Surrogate-model predictions

Formula & Space group & Case & Method & Binding energy (attraction positive) for Li_Hf(-1) + Fe_i(+3) → Li_Hf–Fe_i(+2) [eV] \\
\hline
HfO2 & Pca21 & Li_Hf-Fe_i complex & ML-HSE06 & 2.6 \\